According to ML-hybrid DFT (HSE06), Sr2Mn3Pb3F29 (C2/m, monoclinic) has an electronic part of the relative permittivity (ε_el) of 2.59.